Values estimated by a neural network for real and hypothetical materials (not first-principles results)

## Sr4Nb2O9 (P2_1/c, monoclinic), O vacancy
ML-r2SCAN with HSE06 band edges results
remark: further charges may be stable
transition level above valence band (+1/0): 4.1 eV

## Ga3AlN4 (I-42m, tetragonal), (102)-oriented surface, from the bulk band edges
ML-DFT (r2SCAN) results
ionization energy: 6.2 eV